Within ML-DFT-r2SCAN, monoclinic Hg8OS3Se4 (space group P21, #4) is found to have a G of 11.4 GPa.